# Output of a DFT surrogate for possibly hypothetical materials (not calculations)

ML-r2SCAN+rVV10 run on VNi3(112)/BiAlO3(11-20) interface (remark: this method failed a lab check) finished: work of separation = 2.84 J/m^2
ML-r2SCAN+rVV10 run on CuPN2(100)/ZrW2(111) interface (remark: this method failed a lab check) finished: work of separation = 5.04 J/m^2
ML-r2SCAN+rVV10 run on Ba3TiS5(001)/ScPtSb(110) interface (remark: this method failed a lab check) finished: work of separation = 1.00 J/m^2
ML-r2SCAN+rVV10 run on Ni3Si(111)/tetragonal GeO2(110) interface (remark: this method failed a lab check) finished: work of separation = 1.43 J/m^2
ML-r2SCAN+rVV10 run on R-3m Pt3Te4(0001) on Fm-3m ZrN(100), fit 2 (remark: this method failed a lab check) finished: work of separation = 1.33 J/m^2
ML-r2SCAN+rVV10 run on YPd3(100)/InP(100) interface (remark: this method failed a lab check) finished: work of separation = 2.99 J/m^2
ML-r2SCAN+rVV10 run on I4/mmm MoSi2(001) on Pm-3m Ba3SnO(100), fit 3 (remark: this method failed a lab check) finished: work of separation = 1.81 J/m^2
ML-r2SCAN+rVV10 run on Ca4Al6O13(100)/ScF3(110) interface (remark: this method failed a lab check) finished: work of separation = 1.28 J/m^2
ML-r2SCAN+rVV10 run on Y2Si2O7(010)/ZnSe(110) interface (remark: this method failed a lab check) finished: work of separation = 0.82 J/m^2
ML-r2SCAN+rVV10 run on P63/mmc CaIn2P2(0001) on Pnma Co2Si(001) (remark: this method failed a lab check) finished: work of separation = 2.59 J/m^2
ML-r2SCAN+rVV10 run on Hf2S(0001)/MgAl2O4(110) interface (remark: this method failed a lab check) finished: work of separation = 2.23 J/m^2
ML-r2SCAN+rVV10 run on CaMoO4(001)/Si(110) interface (remark: this method failed a lab check) finished: work of separation = 1.15 J/m^2
ML-r2SCAN+rVV10 run on SrNb4O6(001)/1T'-MoTe2(001) interface (remark: this method failed a lab check) finished: work of separation = 0.95 J/m^2
ML-r2SCAN+rVV10 run on In4Sn3O12(001)/WSe2(0001) interface (remark: this method failed a lab check) finished: work of separation = 0.42 J/m^2
ML-r2SCAN+rVV10 run on Ni2Si(001)/ThSiO4(110) interface (remark: this method failed a lab check) finished: work of separation = 1.17 J/m^2
ML-r2SCAN+rVV10 run on Fm-3m Ag(100) on Ia-3d Y3Al5O12(110) (remark: this method failed a lab check) finished: work of separation = 1.10 J/m^2